Approximate values from a learned model for real and hypothetical materials (not simulated directly).

- AgNi2Mg6 [Immm]: ML-r2SCAN spectral extent of optical hyperbolicity 0.00 eV
- Mo2AgLa2Ca7Na [P-1]: ML-r2SCAN mean imaginary dielectric constant ε₂ due to interband transitions at wavelengths of 800 to 2500 nm 36
- CsZnAuS2 [Cmme]: ML-HSE06 predicted direct band gap with SOC 2.7 eV
- Ba3TeMg8 [P3m1]: ML-r2SCAN transverse wave speed c_T 2.2 km s⁻¹